rubidium bismuth bromide (RbBiBr4) (#14), temperature: 300 K
functional: ML-r²SCAN+rVV10
k_L (no isotope scattering): 0.308 W/m·K

barium copper iridium oxide (Ba2CuIrO6) (#225), temperature: 300 K
functional: ML-r²SCAN+U
k_L (no isotope scattering): 3.9 W/m·K

ordered Mg0.5Cd0.5Te (#8), temperature: 300 K
functional: ML-DFT (r2SCAN)
k_L (no isotope scattering): 4.6 W/m·K

ScPO3 (Pnma), temperature: 300
functional: ML-DFT (r2SCAN)
κ_L (avg., isotopically pure, 300 K, r2SCAN-BTE): 8.3 W/m·K

AsGeCN (#160), temperature: 300
functional: ML-DFT (r2SCAN)
κ_L (avg., isotopically pure, 300 K, r2SCAN-BTE): 27.4 W/m·K

thallium zirconium selenide (Tl4Zr3Se8) (#213), temperature: 300
functional: ML-r²SCAN+rVV10
κ_L (avg., isotopically pure, 300 K, r2SCAN-BTE): 0.44 W/m·K

Li5SiP3 (#146), temperature: 300 K
functional: ML-r²SCAN+rVV10
k_L (no isotope scattering): 2.81 W/m·K

osmium diantimonide (#58), temperature: 300 K
functional: ML-DFT (r2SCAN)
k_L (no isotope scattering): 27.2 W/m·K

potassium magnesium arsenide (KMgAs) (#129), temperature: 300 K
functional: ML-DFT (r2SCAN)
k_L (no isotope scattering): 4.5 W/m·K

Sb2PdO6 (P-31m), at 300 K
functional: ML-r²SCAN+U+rVV10
k_L (no isotope scattering): 18.4 W/m·K

Ba2SrHfMnP7S8 (P-1), at 300 K
functional: ML-r²SCAN+rVV10
k_L (no isotope scattering): 0.91 W/m·K

K2Li14Pb3O14 (Immm), at 300 K
functional: ML-DFT (r2SCAN)
k_L (no isotope scattering): 2.33 W/m·K

barium aluminum oxide (Ba2Al6O11) (#161)
functional: ML-DFT (r2SCAN)
κ_L (avg., isotopically pure, 300 K, r2SCAN-BTE): 1.89 W/m·K

Ba2Cd(BO3)2 (Ccce)
functional: ML-DFT (r2SCAN)
κ_L (avg., isotopically pure, 300 K, r2SCAN-BTE): 2.18 W/m·K

CeGeF6 (#148), temperature: 300 K
functional: ML-DFT (r2SCAN)
k_L (no isotope scattering): 1.26 W/m·K

Dy4V3InO15 (Cc), temperature: 300
functional: ML-DFT (r2SCAN)
κ_L (avg., isotopically pure, 300 K, r2SCAN-BTE): 1.98 W/m·K

zirconium selenite (#14), temperature: 300 K
functional: ML-DFT (r2SCAN)
k_L (no isotope scattering): 1.08 W/m·K

CoYF6 (R-3), at 300 K
functional: ML-r²SCAN+U
k_L (no isotope scattering): 2.62 W/m·K

BaSrNbInO6 (#5)
functional: ML-DFT (r2SCAN)
κ_L (avg., isotopically pure, 300 K, r2SCAN-BTE): 2.52 W/m·K

Ba2CaTeO6 (#148)
functional: ML-DFT (r2SCAN)
κ_L (avg., isotopically pure, 300 K, r2SCAN-BTE): 1.39 W/m·K

In2O2(TeO3) (#14), temperature: 300 K
functional: ML-DFT (r2SCAN)
k_L (no isotope scattering): 3.2 W/m·K

Ba9Ra6In5Bi5O30 (#44), temperature: 300 K
functional: ML-DFT (r2SCAN)
k_L (no isotope scattering): 1.10 W/m·K

disilicon carbide (#20), temperature: 300
functional: ML-DFT (r2SCAN)
κ_L (avg., isotopically pure, 300 K, r2SCAN-BTE): 97 W/m·K

AcAuSbH (#156), temperature: 300 K
functional: ML-DFT (r2SCAN)
k_L (no isotope scattering): 3.19 W/m·K